Estimated by a model fitted to DFT

Q: What does estimated r2SCAN+rVV10 give for Ta5B6(010) [Cmmm]/Ca3SiO(001) [Pnma] (remark: this method failed a lab check: work of separation)?
A: The work of separation per unit area is 1.76 J/m².

Task: estimate the estimated r2SCAN+rVV10 result for R-3m KErTe2(10-14) on Pm-3m TlCl(110).
Answer: work of separation per unit area 0.43 J/m²

Task: estimate the estimated r2SCAN+rVV10 result for CoGa3(111) [P42/mnm]/SrSn(010) [Cmcm].
Answer: work of separation per unit area 1.16 J/m²

Task: estimate the estimated r2SCAN+rVV10 result for Nb2AlC(0001) [P63/mmc]/TaSi2(10-10) [P6422].
Answer: work of separation per unit area 4.34 J/m²

Q: What does estimated r2SCAN+rVV10 give for MgAl2C2(10-11) [P-3m1]/Pr2O3(0001) [P-3m1]?
A: The work of separation per unit area is 1.36 J/m².

Q: What does estimated r2SCAN+rVV10 give for Pm-3n V3Ge(100) on P21212 Pd7Se4(110)?
A: The work of separation per unit area is 3.76 J/m².

Task: estimate the estimated r2SCAN+rVV10 result for La(0001) [P63/mmc]/Cr3C(001) [Pnma].
Answer: work of separation per unit area 3.09 J/m²

Q: What does estimated r2SCAN+rVV10 give for YOF(0001) (rhombohedral oxyfluoride structure) covered by Sn(100) (remark: this method failed a lab check: a work of adhesion's change between two substrates)?
A: The interface separation energy is 0.32 J/m².